Approximate values from a learned model.

- Y6SnSe5 (C2/m, monoclinic): ML-r2SCAN+rVV10 estimated energy gap 0.0 eV
- Ba2Sr4In3Bi3As3 (R-3m): ML-r2SCAN+rVV10 unscreened plasma frequency 1.9 eV
- NaErBeF6 (P21/m): ML-DFT (r2SCAN) static dielectric constant ε_0 7
- Au(001) on LaInO3(010) (orthorhombic perovskite structure): ML-r2SCAN+rVV10 (remark: this method failed a lab check) W_sep 1.6 J/m2
- In (I4/mmm), dilute Si solute: ML-DFT (r2SCAN) solution energy relative to the elemental solute 1.2 eV
- melt-quenched amorphous La0.5Zn0.5O1.25: ML-DFT (r2SCAN) (remark: a learned potential made the glass) static dielectric constant 20
- Ta2Au9Ga (P4/mmm, tetragonal): ML-DFT (r2SCAN) ΔE_f 0.0 eV atom⁻¹
- amorphous Ti65Ag20Nb15 oxide: ML-r2SCAN+rVV10 (remark: a learned potential made the glass) Young's modulus (Y) 101 GPa
- Sr2CdO3 (P-3m1, trigonal), lithium substituting for cadmium: ML-DD-RSH-CAM (remark: further charges may be stable) ε(-1/0) − E_v 1.6 eV
- CaRhBiO6 (P312, trigonal): ML-DFT (r2SCAN) (remark: without LO-TO splitting) highest phonon wavenumber at q = 0 (without LO–TO splitting) 627 cm⁻¹
- Cs3SbO (1 1 2) surface (P-4m2, tetragonal): an ML model of the study of adsorption in HSE06+D4 (starting from r2SCAN's structures) energy of adsorption of OH from the D4-corrected HSE06 hybrid functional -0.7 eV
- ScCu/β-Ga2O3(100) interface: ML-r2SCAN with HSE06 band edges (remark: this method failed a lab check) Schottky barrier Φ_n 0.0 eV
- amorphous Ge5Se60Te35: ML-r2SCAN+rVV10 (remark: a learned potential made the glass) density 4.9 g/cm3
- CdPo (F-43m, cubic): ML-DFT (r2SCAN) ion-clamped dielectric constant (r²SCAN) 12
- melt-quenched amorphous Sc0.4Si0.33Nb0.19Zr0.08O1.895: ML-r2SCAN+rVV10 (remark: a learned potential made the glass) density 3.6 g/cm3
- Al2Cu2O7 (Imma, orthorhombic), neutral copper vacancy defect, μ_Cu at the Cu-rich limit: ML-DFT (r2SCAN) E_f 4.1 eV
- melt-quenched amorphous La0.57Al0.43O1.5: ML-r2SCAN+rVV10 (remark: a learned potential made the glass) Young's modulus (Y) 89 GPa
- tavorite LiCo(SO4)F: ML-r2SCAN+U electron effective mass m* 40 mₑ
- TiNiIrGa (F-43m): ML-DFT (r2SCAN) shear modulus 67 GPa
- Zr7Ag (Fm-3m, cubic): ML-DFT (r2SCAN) unscreened plasma frequency 4.1 eV
- Y2Co3S6 (C2/m, monoclinic), neutral sulfur vacancy defect, μ_S at the S-rich limit: ML-HSE06+D3 E_f 2.9 eV
- Sn/Si0.65625Ge0.21875Sn0.125 interface, strained to Ge (110): ML-HSE06 + spin-orbit coupling (remark: this method failed a lab check) conduction band step from the first layer to the second layer 0.0 eV
- Li3TcSn2As3BrO10 (P-1, triclinic): ML-DFT (r2SCAN) optical permittivity ε_opt 4.2
- a-Zr0.82Nb0.03B0.15: ML-DFT (r2SCAN) (remark: a learned potential made the glass) density 6.4 g/cm3